Surrogate-model predictions

ML-estimated r²SCAN gives interstitial arsenic diffusion in zinc telluride (ZnTe) in No. 216 (zinc-blende, +3 charge state) a migration barrier of 1.05 eV.

ML-HSE06 gives the Liᵢ–Hf_Ga pair in hexagonal gallium mononitride an association energy for neutral pair from neutral constituents (positive = bound) of -0.39 eV.

ML-predicted HSE06 predicts that the S_P–Be_In pair in zinc blende indium monophosphide in No. 216 has an association energy for neutral pair from neutral constituents (positive = bound) of 1.78 eV.

estimated HSE06 gives the Pt_Si–Ge_Si pair in diamond cubic elemental silicon an association energy for Fermi level at the valence band maximum (positive = bound) of 0.01 eV.